Estimated by a model fitted to DFT

{"formula": "Pm-3m ScRh3 (100)/I4_1md NbP (001)", "xc": "ML-estimated r²SCAN+rVV10", "work of separation [J/m²]": 5.03}
{"formula": "Cmc21 WP2(010) on Pnma Cr3C(011)", "xc": "ML-estimated r²SCAN+rVV10", "work of separation [J/m²]": 3.79}
{"formula": "Immm Nb3B4 (001)/I4/mcm BaTe2 (101)", "xc": "ML-estimated r²SCAN+rVV10", "remark": "this method failed a lab check: work of separation", "work of separation [J/m²]": 2.5}
{"formula": "Fm-3m Pd (100)/P6/mmm YGa2 (0001)", "xc": "ML-estimated r²SCAN+rVV10", "work of separation [J/m²]": 4.09}